Estimated by a model fitted to DFT

According to estimated HSE06, Fe at an interstitial site in the first coordination shell of La occupying one Be site in wurtzite BeO has an equilibrium binding energy at the valence band's top of -1.93 eV. At the ML-HSE06 level, Ru_i carrying total charge 0 in ZrO2 (space group P21/c) (monoclinic) shows a migration energy of 2.53 eV. According to ML-estimated HSE06, the Ti_Ga-Ti_Ga complex in β-Ga2O3 (remark: shallow levels aren't counted) has a +1/0 charge-state transition energy above the VBM of 3.63 eV. At the estimated HSE06 level, an interstitial K atom with the Na interstitial as its nearest neighbour in quartz (SiO2) (space group P3221) shows a binding energy (positive if they attract) (Fermi level at the valence band's top) of -0.96 eV.